According to ML-r2SCAN meta-GGA, germanium (110) with a platinum dialuminide overlayer has an areal energy density of the interface of 0.92 J m-2.
At the ML-r2SCAN+U level, neutral V$_{O}$ in tetragonal Mn$_{2}$Nd$_{2}$FeO$_{7}$ (I4/mmm) (O-rich conditions) shows an E$_{form}$ of 3.92 eV.
According to ML-r2SCAN with HSE06 band edges, antisite W on the Br sublattice in ErWO4Br (P-1, #2) (remark: further charges may be stable; 4f levels left out) has an E(0/-) - E$_{VBM}$ of 3.05 eV.
According to ML-r2SCAN meta-GGA, rhombohedral PtRh$_{8}$Nb$_{3}$ (R3m) has a formation enthalpy of -0.46 eV per atom.
At the ML-r2SCAN meta-GGA level, the Ti–W exchange defect in monoclinic W$_{8}$Ti (C2/m) (charge: 0) shows a site-exchange energy for two neighboring atoms of -0.11 eV.
At the ML-r2SCAN+U level, hexagonal NbTbO$_{3}$ (P6$_{3}$cm) shows a hole mass of 1.34 m₀.
At the ML-r2SCAN+rVV10 with HSE06 band edges level, a ZrW$_{2}$ (100) contact on hexagonal cadmium sulfide (11$\bar{2}$0) (remark: this method failed a lab check) shows an electron injection barrier of 0.07 eV.
According to ML-HSE06 hybrid DFT, monoclinic In$_{2}$Dy$_{8}$Sb$_{2}$Te$_{9}$Se$_{9}$ (C2) (remark: 4f levels left out) has a predicted band-gap energy of 1.33 eV.
According to ML-r2SCAN+rVV10, monoclinic Al$_{2}$PaSc$_{3}$Ba$_{2}$O$_{12}$ (P2$_{1}$/c) has a modulus of rigidity of 65 GPa.
According to ML-r2SCAN+rVV10, non-crystalline 48.1Al$_{2}$O$_{3}$-51.9TiO$_{2}$ (mol%) (remark: a learned potential made the glass) has a mass density ρ$_{m}$ of 3.49 g/cm³.
According to ML-r2SCAN, quasi-harmonic to first order, Cs2NaLi3H12Ir2 (P21) has an α$_{V}$/3 at 300 K (r2SCAN) of 29.6 ×10⁻⁶ K⁻¹.
According to ML-r2SCAN+rVV10, K8Sr15Si3PoBi8 (P21/c) has a hole mass of 3.8 m₀.
At the ML-r2SCAN on a learned potential's paths level, rhodium vacancy (v$_{Rh}$) diffusion in orthorhombic RhNiCoV (Pmmm) (path: the easiest) shows an E$_{mig}$ of 1.99 eV.
At the ML-r2SCAN meta-GGA level, monoclinic In$_{2}$Sr$_{2}$Ge (C2/m) shows a predicted band-gap energy of 0.00 eV.
At the ML-r2SCAN+rVV10 with HSE06 band edges level, cadmium bromide (0001) [4H polytype] on top of SrMg$_{2}$As$_{2}$ (0001) shows a valence band offset (CdBr$_{2}$ relative to SrMg$_{2}$As$_{2}$) of -3.82 eV.
According to ML-r2SCAN meta-GGA, Zr and Au on each other's sites in Au8Zr2Ga (C2/m) (charge: 0) has a site-exchange energy for two neighboring atoms of 1.42 eV.